## TiAl (101)/LiYF4 (101) stack
ML-r2SCAN+rVV10 with HSE06 band edges results
electron barrier: 3.34 eV

## In2H14C3N7Cl9 in C2/m
ML-r2SCAN+rVV10 results
mean electron effective mass: 0.86 electron masses

## Mn4RhAu in P4/mmm, #123
ML-r²SCAN results
shear modulus: 61 GPa

## Hf3Re/a-HfSiO4 stack, with 7 interfacial O atoms per nm²
ML-r²SCAN results
remark: a learned potential made the glass; this method failed a lab check
effective work function: 3.83 eV